A fitted model's guesses for possibly hypothetical materials (not first-principles results):

Q: What does ML-HSE06 with spin-orbit coupling give for Sn2CaBaCs4H12 [P21/c, No. 14]?
A: The predicted energy band gap is 2.6 eV.

Q: What does ML-r²SCAN+rVV10 give for In6Zn2Be4S15 [C2/m, No. 12]?
A: The m_e* is 0.3 m_e.

Task: estimate the ML model of a learned potential result for a-As20Ge12Sb68.
Answer: mass per unit volume 5.7 g cm⁻³

Q: What does ML-HSE06 give for F on O's site in Cu2TeSeO7 [Cmc21] (remark: further charges may be stable)?
A: The (+1/0) defect level above the top of the valence band is 1.9 eV.